compound & theory & remark & n-type SBH [eV] \\
\hline
LaTe on AlN(0001) & ML-r²SCAN with HSE06 band edges & this method failed a lab check & 0.90 \\
O-terminated diamond(111) covered by Rh$_{2}$Sn & ML-r²SCAN with HSE06 band edges & this method failed a lab check & 3.96 \\
N-terminated diamond(100) covered by ZrSi & ML-r²SCAN with HSE06 band edges & this method failed a lab check & 3.44 \\
ZnO(10$\bar{1}$0) covered by HfSn & ML-r²SCAN with HSE06 band edges & this method failed a lab check & -0.35 \\
InAlAs$_{2}$(001) covered by TiPt$_{8}$ & ML-r²SCAN with HSE06 band edges & this method failed a lab check & 0.64 \\
α-Ga$_{2}$O$_{3}$(0001) covered by WIr$_{3}$ & ML-r²SCAN with HSE06 band edges & this method failed a lab check & 1.19 \\
ZnO(0001) covered by Sm & ML-r²SCAN with HSE06 band edges & this method failed a lab check; 4f levels left out & 0.01 \\
diamond(110) covered by TiCu & ML-r²SCAN with HSE06 band edges & this method failed a lab check & 4.34 \\
ReB2 on InAlAs2(001) & ML-r²SCAN with HSE06 band edges & this method failed a lab check & 0.53 \\
ZnO(000$\bar{1}$) covered by TiGa$_{3}$ & ML-r²SCAN with HSE06 band edges & this method failed a lab check & -0.05 \\
AlN(000$\bar{1}$) covered by YS & ML-r²SCAN with HSE06 band edges & this method failed a lab check & 1.92 \\
GaN(10$\bar{1}$0) covered by PtSb & ML-r²SCAN with HSE06 band edges & this method failed a lab check & 1.31 \\